Ta₆IrGe in Pc, (010)-oriented surface | ML-DFT-r2SCAN | r2SCAN E_ad(H₂O): -1.1 eV
amorphous FeSiB (atomic ratio Fe:Si:B = 85:7:8) | ML-DFT-r2SCAN (remark: a learned potential made the glass; the modulus is about 15% above a fully relaxed glass's) | elastic modulus: 155 GPa
In(001)/monolayer WS₂ | ML-r2SCAN+rVV10 with HSE06 band edges (remark: this method failed a lab check) | Φ_Bn: 0.5 eV
Mg₃Rh₂Ga₂ in R3̄m | ML-DFT-r2SCAN | formation energy per atom: -0.5 eV/atom